Estimated by a model fitted to DFT

1. ZrSiO4 [I41/amd], Be interstitial immediately neighbouring the O monovacancy: surrogate HSE06 (remark: shallow levels aren't counted) position of the +4/+2 level above the VBM 2.34 eV
2. monoclinic HfO2 [P21/c], complex of interstitial Fe and an extra, interstitial H atom: ML-estimated HSE06 (remark: shallow levels aren't counted) energy of the -2/-3 transition above the valence band top 5.67 eV